Surrogate-model predictions

Calculations on Zr on the La site paired with Ti on the La site in A-lanthanum(III) oxide with ML-HSE06 yield a binding energy (positive if they attract) (Ti_La(-1) + Zr_La(-1) → Ti_La–Zr_La(-2)) of 0.28 eV.

Calculations on Mg on Si's site next to Ta on Si's site in ZrSiO4 [I41/amd] with ML-estimated HSE06 yield a binding energy (positive if they attract) (Fermi level at mid-gap) of 0.76 eV.

Calculations on Sn on the C site paired with Cl on the C site in 3C-silicon carbide with estimated HSE06 yield a binding energy (positive if they attract) (between neutral defects) of 0.15 eV.

With surrogate HSE06, we obtain for interstitial vanadium paired with interstitial C in baddeleyite-type hafnium dioxide a binding energy (positive if they attract) (C_i(-2) + vanadium_i(-1) → C_i–vanadium_i(-3)) of 0.95 eV.

With ML-HSE06, we obtain for interstitial Na paired with Be on the Si site in low quartz (silicon dioxide) a binding energy (positive if they attract) (Fermi level at the valence band's top) of 0.31 eV.

Calculations on Ti on the Mo site paired with Li on the Mo site in 2H-molybdenum(IV) sulfide [P6₃/mmc] with surrogate HSE06 yield a binding energy (positive if they attract) (Li_Mo(0) + Ti_Mo(0) → Li_Mo–Ti_Mo(0)) of 0.76 eV.

With ML-predicted HSE06, we obtain for interstitial Li paired with interstitial F in ordered Hf₀.₅Zr₀.₅O₂ [Pc] (long-range-ordered alloy) a binding energy (positive if they attract) (F_i(0) + Li_i(+1) → F_i–Li_i(+1)) of 0.29 eV.

With ML-HSE06, we obtain for Mn on the Ga site paired with Ba on the In site in CuAu-I ordered In₀.₅Ga₀.₅As [P-4m2] (long-range-ordered alloy) (remark: shallow levels aren't counted) a transition level above valence band (+1/0) of 0.05 eV.